Machine-learning estimates, not calculations

formula & space group & system & theory & result \\
\hline
rock-salt MgO & - & As substituting for O next to N replacing an O atom & ML-estimated HSE06 & energy gain upon As_O(-1) + N_O(-1) → As_O–N_O(-2) -0.29 eV \\
Hf0.5Zr0.5O2 in hafnia's polar orthorhombic form, with Hf and Zr in alternate (001) planes & - & La_Hf-V_Zr complex & ML-predicted HSE06 & binding energy with pair and constituents neutral 1.34 eV \\
β-Ga2O3 & - & Zn substituting for Ga and the Lu-on-Ga substitution side by side & surrogate HSE06 & stabilization energy of the pair in Lu_Ga(0) + Zn_Ga(-1) → Lu_Ga–Zn_Ga(-1) 0.07 eV \\
wurtzite GaN & - & Cr_i-Na_i pair & ML-predicted HSE06 & pair binding energy for a Fermi level at mid-gap -0.27 eV \\
α-quartz SiO2 & - & complex of a F atom occupying an O site and Sc in place of one Si atom & ML-HSE06 & binding energy with the Fermi level at mid-gap 2.47 eV \\
monoclinic ZrO2 & P21/c & Mg_Zr-P_O complex & ML-predicted HSE06 & fixed-charge binding energy (q = -3) -0.23 eV \\
diamond cubic Si & Fd-3m & Mn_i interstitial paired with a Na atom at an interstitial site & ML-HSE06 & binding energy (positive if they attract) (Fermi level at the conduction band's bottom) 0.35 eV \\
monoclinic HfO2 & P21/c & In on the Hf sublattice immediately neighbouring a vacancy on the Hf sublattice & ML-estimated HSE06 & fixed-charge binding energy (q = +1) 0.71 eV \\